Learned estimates of DFT results.

[ML-r2SCAN+rVV10] orthorhombic Mg6GaSn2 (Immm), (001)-oriented surface: E_vac − EF = 4.1 eV
[ML-r2SCAN+rVV10] Cs4PbBr6 (R-3c) (remark: without LO-TO splitting): highest phonon wavenumber at q = 0 (without LO–TO splitting) = 131 1/cm